Machine-learning estimates, not calculations

Calculations on substitutional Sr on the La site in the first coordination shell of C at a site normally held by Al in rhombohedral perovskite LaAlO3 with estimated HSE06 (remark: shallow levels aren't counted) yield a position of the +3/+2 level above the VBM of 0.12 eV. With ML-HSE06, we obtain for the W_In-Y_In pair in bixbyite In2O3 a binding energy (Fermi level at the host's own trapped hole's level) of 0.1 eV. Calculations on the first-neighbour pair formed by F at an interstitial site and Ni at an interstitial site in monoclinic HfO2 (space group P21/c) with ML-predicted HSE06 (remark: shallow levels aren't counted) yield a thermodynamic charge transition level (-1/-2) from the valence band of 5.55 eV. With surrogate HSE06, we obtain for As on Zn's site next to interstitial Cu in zinc-blende ZnSe (remark: shallow levels aren't counted) a CBM-referenced depth of ε(+2/+1) of 1.29 eV.